| Compound | Space group | Method | Remark | ω_max(Γ) [cm^-1] |
|---|---|---|---|---|
| ZnCdTeS | P21/m | ML-r2SCAN+rVV10 | without LO-TO splitting | 303 |
| Sr₆InRu₂O₁₂ | C2/m | ML-r2SCAN meta-GGA | without LO-TO splitting | 765 |
| NaFe(SeO₃)₂ | Pna2₁ | ML-r2SCAN+U | without LO-TO splitting | 865 |
| YAl₃ (yttrium trialuminide) | I4/mmm | ML-r2SCAN meta-GGA | without LO-TO splitting | 317 |